Machine-learned estimates follow: all values approximate what the named method would give, and none is a calculation or measurement. Some random noise has been added.

As for an interface holding an amount of S equivalent to 0.38 ML between nickel(001) and yttrium orthosilicate (001) (remark: not checked against measurements), the relaxed work of separation with ML-r²SCAN comes out at about 0.3 J m⁻².
Property: work of adhesion (energy per area to part the interface into relaxed surfaces, leaving the impurity where the energy is lower); system: the interface between tin(100) and calcium fluoride (111) containing 5.2e14 B atoms per square centimetre (remark: not checked against measurements); ML-r²SCAN value: 0.05 J m⁻².
For a system consisting of nitrogen on a lattice site next to calcium on a lattice site in diamond cubic Si (#227), the ML-HSE06 binding energy (positive if they attract) (between neutral defects) is about 3.2 eV.
In ML-r²SCAN, the segregation energy per atom (most stable interface position minus a position inside the semiconductor) associated with an interstitial Na atom where scandium tantalate meets SiGe(001) (remark: an idealized interface; a learned potential made the glass) is -3.5 eV.
Method: ML-HSE06; property: pair binding energy for neutral pair from neutral constituents (> 0 is attractive); structure: a F interstitial defect paired with a Mn interstitial defect in h-BN; value: about 3.8 eV.
Question: For the silver(001)/titanium nitride (001) interface after the addition of Cl at a dose of 5.0e14 cm^-2 (remark: this method has passed no lab check, and failed one on pairs that react), what is the relaxed separation energy per unit area in ML-r²SCAN+rVV10? Answer: 0.94 J m⁻².
For a system consisting of the interface between molybdenum(110) and Sr-terminated strontium hafnate (010) containing B at 6.0 atoms per nm² (remark: this method failed a lab check: a work of adhesion's change between two substrates), the ML-r²SCAN+rVV10 relaxed work of separation (impurity left on the energetically preferred surface) is 2.3 J m⁻².
